Estimates, from a fitted model

For each compound: ML-estimated bandgap [eV]; ML-estimated thermal conductivity [W/m·K]; ML-estimated bulk modulus [GPa]
MnTe₀.₉Se₀.₁, 1.74, 1.75, 38.8
Cs₃InGa₃TeSe₉, 2.09, 0.455, 18.7
KLu7O11, 5.59, 3.75, 142
Ag₂In₂SnSe₆, 1.30, 0.61, 32.9
TlCuPS₃, 2.17, 0.70, 33.8
CsScCdS3 (Cmcm), 2.78, 1.14, 32.7
Eu₆Y₂Ti₃O₁₅, 1.68, 2.66, 131
RbNbI₃ (R3m), 1.15, 0.62, 16.5
MgGeSb₂ (I4̄2d), 0.87, 6.3, 48.9
TiO3, 3.00, 4.91, 85
K0.2Rb0.8Zn4P3, 1.39, 1.93, 44.9
GdBr₀.₆H₂.₄ (P3̄c1), 2.76, 2.95, 55
Sr₁.₉₇Ca₀.₀₃NiWO₆, 3.18, 2.93, 153
Hg5O4F2, 2.27, 1.58, 77
K₃Nb₂TaSe₁₁, 1.23, 0.75, 21.5
Cr₂GePbSe₆, 0.79, 1.03, 42.1
Bi₂Hf₂Se₇, 0.64, 1.09, 37.8
Sc₂Zn₂Si₄O₁₃, 6.39, 5.00, 150
Nb₂PdS₆, 0.82, 13.0, 51
Cd0.25Ba0.75PS3, 3.73, 0.92, 30.1
Fe₀.₂₅Os₀.₇₅Sb₃ (Im3̄), 0.10, 2.33, 102
VAg₃O₃S, 1.63, 0.70, 51
LiAlSe₁.₉₆S₀.₀₄, 4.13, 3.74, 42.6
ZnHg₃Se₁.₂₅S₀.₇₅Cl₄, 2.41, 0.377, 26.7
K₃EuGa₃TeSe₆, 1.97, 0.77, 25.6
Ag2CaSiSe4, 1.67, 0.486, 44.9
Cd₀.₂Ga₀.₈₁Sb₀.₈Te₀.₁₉, 0.78, 4.78, 54
Te₂SO₅, 3.36, 2.25, 34.9
PbI₁.₆Br₀.₄ (P6₃mc), 2.55, 0.476, 16.2
RbCaSb, 1.56, 1.70, 21.9
CsAg₃Te₂, 0.87, 0.236, 28.0
In₀.₉₃Pt₀.₀₃Cu₀.₀₁Te₁.₉₈S₀.₀₃₈₈Se₀.₀₀₁₂Bi₀.₀₁, 0.79, 0.68, 26.2